Estimates for ideal, clean interfaces

Task: estimate the ML-r2SCAN+rVV10 result for Nb(110) on MgF2(100) (rutile structure) (remark: this method failed a lab check: a work of adhesion's change between two substrates).
Answer: work of separation (WoS) 0.65 J/m2

Task: estimate the ML-r2SCAN+rVV10 result for a film of R-3m Sb(0001) on Fm-3m Pt(100).
Answer: work of interfacial separation 2.55 J/m2

Q: What does ML-r2SCAN+rVV10 give for a film of Fm-3m Ag(110) on Cmc2_1 Ge2ON2(110) (remark: this method failed a lab check: work of separation)?
A: The work of interfacial separation is 1.38 J/m2.

Q: What does ML-r2SCAN+rVV10 give for P-6m2 NbN(10-10) on Pm-3m BaSnO3(100) (remark: this method failed a lab check: work of separation)?
A: The work of interfacial separation is 2.04 J/m2.

Q: What does ML-r2SCAN+rVV10 give for a film of Pbcn W2C(101) on Fm-3m LiI(110) (remark: this method failed a lab check: work of separation)?
A: The work of interfacial separation is 0.98 J/m2.

Task: estimate the ML-r2SCAN+rVV10 result for a film of Pm-3m AuZn(111) on Pmn2_1 Ag3AsS4(010) (remark: this method failed a lab check: work of separation).
Answer: work of interfacial separation 1.08 J/m2

Q: What does ML-r2SCAN+rVV10 give for Fm-3m TbN(100) on Pca21 ZrO2(100)?
A: The work of interfacial separation is 1.97 J/m2.

Q: What does ML-r2SCAN+rVV10 give for P6/mmm SrPd5(0001) on P63/mmc K3Sb(0001) (remark: this method failed a lab check: work of separation)?
A: The work of interfacial separation is 1.35 J/m2.